Estimated by a model fitted to DFT

When Fe at a Ga site paired with Mn replacing a Ga atom in wurtzite GaN is calculated with estimated HSE06, the binding energy with pair and constituents neutral is 0.22 eV. We ran estimated HSE06 on a complex of Ca at a Zr site and Na at a Zr site in monoclinic ZrO2 and found that its stabilization energy of the pair in Ca_Zr(-2) + Na_Zr(-3) → Ca_Zr–Na_Zr(-5) is -0.97 eV. We ran ML-estimated HSE06 on a single Au atom replacing Si immediately neighbouring N at a site normally held by C in 4H-SiC and found that its neutral-state association energy is 3.69 eV. We ran estimated HSE06 on substitutional B on the Hf site adjacent to the Cu interstitial in m-HfO2 and found that its stabilization energy of the pair in B_Hf(-1) + Cu_i(0) → B_Hf–Cu_i(-1) is 2.08 eV. When the S_Si-Co_i complex in diamond cubic Si is calculated with ML-estimated HSE06, the stabilization energy of the pair in S_Si(0) + Co_i(+1) → S_Si–Co_i(+1) is 0.9 eV. When Ga at a site normally held by Al adjacent to the Y-on-Al substitution in θ-Al2O3 is calculated with ML-predicted HSE06, the energy released by the reaction Ga_Al(0) + Y_Al(0) → Ga_Al–Y_Al(0) is 0.01 eV.